amorphous Co55Si45 oxynitride with 26% N | ML-DFT-r2SCAN (remark: a learned potential made the glass) | static dielectric constant: 9